# ML estimates for real and hypothetical materials

amorphous Sb74Mg26 oxynitride with 32% N
functional: ML-r2SCAN meta-GGA
remark: a learned potential made the glass
formation energy: -1.43 eV/atom

glassy Si0.72Al0.15Zr0.13O1.353N0.382
functional: ML-r2SCAN meta-GGA
remark: a learned potential made the glass
static dielectric constant: 6.85

W5As4 (120) (#87)
functional: ML-r2SCAN meta-GGA
surface energy: 1.40 J/m²

TlKSiSe3 (#12)
functional: ML-r2SCAN meta-GGA
energy of formation: -0.85 eV per atom

BaSiAs2O8 (#12)
functional: ML-r2SCAN meta-GGA
remark: without LO-TO splitting
top optical phonon: 1011 cm⁻¹

W2V2Zr5Se20 (#139)
functional: ML-r2SCAN+D4
energy of formation: -1.01 eV per atom

VHTeSe (R3m), V and H on each other's sites, charge: 0
functional: ML-r2SCAN meta-GGA
energy to exchange two nearby atoms: 3.25 eV

Mg10Ta8Sn2Te8Pd3 (P4/mmm)
functional: ML-r2SCAN meta-GGA
energy of formation: -0.52 eV per atom